According to ML-r2SCAN, Ga4Cu5Ag5Sn2 in Pm, #6 has a localised surface plasmon Q factor (−ε1/ε2) for 633 nm light of 1.06.